Estimated by a model fitted to DFT

ML-estimated r2SCAN+rVV10 run on P63/mmc PtSb(10-10) on P6222 NbGe2(10-10) finished: ideal work of separation = 1.68 J m-2
ML-estimated r2SCAN+rVV10 run on TaC(100) on top of Zr₂Ni(101) finished: ideal work of separation = 3.28 J m-2
ML-estimated r2SCAN+rVV10 run on Mo₃B₂(201) on top of ZnFe₂O₄(110) (remark: this method failed a lab check: work of separation) finished: ideal work of separation = 2.54 J m-2
ML-estimated r2SCAN+rVV10 run on Mn₂Au(001) on top of Zr(0001) finished: ideal work of separation = 3.51 J m-2
ML-estimated r2SCAN+rVV10 run on Be(0001) on top of YCu₅(10-10) finished: ideal work of separation = 2.86 J m-2
ML-estimated r2SCAN+rVV10 run on Pm-3m NdZn(110) on R-3m SnSb2Te4(0001) (remark: this method failed a lab check: work of separation) finished: ideal work of separation = 1.59 J m-2
ML-estimated r2SCAN+rVV10 run on MoP(10-11) on top of ZrMo₂(110) finished: ideal work of separation = 4.47 J m-2
ML-estimated r2SCAN+rVV10 run on Pnma TiSi(001) on Pm-3m TmIn3(111) finished: ideal work of separation = 2.04 J m-2
ML-estimated r2SCAN+rVV10 run on P4/mmm FePt(001) on Fd-3m SrPd2(110) finished: ideal work of separation = 3.19 J m-2
ML-estimated r2SCAN+rVV10 run on CuCrO₂(1-102) on top of ZrCoBi(100) finished: ideal work of separation = 1.63 J m-2
ML-estimated r2SCAN+rVV10 run on FeNi(001) on top of YAlO₃(100) (remark: this method failed a lab check: work of separation) finished: ideal work of separation = 1.9 J m-2
ML-estimated r2SCAN+rVV10 run on LuRh₂(110) on top of NiCl₂(0001) (remark: this method failed a lab check: work of separation) finished: ideal work of separation = 0.61 J m-2
ML-estimated r2SCAN+rVV10 run on Fd-3m YNi2(100) on P63/mmc TiSe(10-10) finished: ideal work of separation = 2.13 J m-2
ML-estimated r2SCAN+rVV10 run on BaPbO₃(121) on top of Al₅C₃N(0001) finished: ideal work of separation = 1.52 J m-2
ML-estimated r2SCAN+rVV10 run on Na₂Se(110) on top of BaPbO₃(001) finished: ideal work of separation = 0.99 J m-2
ML-estimated r2SCAN+rVV10 run on Ca(111) on top of TiSi₂(021) (Cmcm) finished: ideal work of separation = 2.28 J m-2
ML-estimated r2SCAN+rVV10 run on Y₂BiO₂(001) on top of Tm(10-10) finished: ideal work of separation = 2.65 J m-2
ML-estimated r2SCAN+rVV10 run on P4/mmm CoPt(001) on Fm-3m LiBr(100) (remark: this method failed a lab check: work of separation) finished: ideal work of separation = 0.83 J m-2
ML-estimated r2SCAN+rVV10 run on Sr(10-11) on top of Rh(111) finished: ideal work of separation = 2.7 J m-2
ML-estimated r2SCAN+rVV10 run on Pm-3m YbPd(111) on P63/mmc Cr2AlC(0001) finished: ideal work of separation = 3.45 J m-2
ML-estimated r2SCAN+rVV10 run on Pm-3m PrMg(110) on I4/mcm V5Si3(110) finished: ideal work of separation = 2.75 J m-2
ML-estimated r2SCAN+rVV10 run on SrGa₄(103) on top of tetragonal GeO₂(110) (remark: this method failed a lab check: work of separation) finished: ideal work of separation = 1.1 J m-2
ML-estimated r2SCAN+rVV10 run on Bi₂Ru₂O₇(111) on top of Cs₂PbCl₆(111) (remark: this method failed a lab check: work of separation) finished: ideal work of separation = 1.22 J m-2
ML-estimated r2SCAN+rVV10 run on Sn(100) on top of MnSb(10-10) finished: ideal work of separation = 1.03 J m-2
ML-estimated r2SCAN+rVV10 run on Pm-3m MgPd(110) on Pnma Cr3C2(101) finished: ideal work of separation = 2.96 J m-2
ML-estimated r2SCAN+rVV10 run on NbGa₃(001) on top of TiTc(111) finished: ideal work of separation = 4.13 J m-2
ML-estimated r2SCAN+rVV10 run on MgSe(100) on top of InSb(110) finished: ideal work of separation = 0.25 J m-2
ML-estimated r2SCAN+rVV10 run on CoSn(20-21) on top of AlB₂(10-11) finished: ideal work of separation = 2.34 J m-2
ML-estimated r2SCAN+rVV10 run on TiRe(100) on top of Te₂SO₇(010) (remark: this method failed a lab check: work of separation) finished: ideal work of separation = 1.5 J m-2
ML-estimated r2SCAN+rVV10 run on tetragonal MoO₂(001) on top of Co₂MnGe(111) finished: ideal work of separation = 2.6 J m-2
ML-estimated r2SCAN+rVV10 run on TaAs₂(20-1) on top of Ca₄Bi₂O(001) (remark: this method failed a lab check: work of separation) finished: ideal work of separation = 0.98 J m-2
ML-estimated r2SCAN+rVV10 run on Nb₃Au(100) on top of YScO₃(100) (remark: this method failed a lab check: work of separation) finished: ideal work of separation = 2.23 J m-2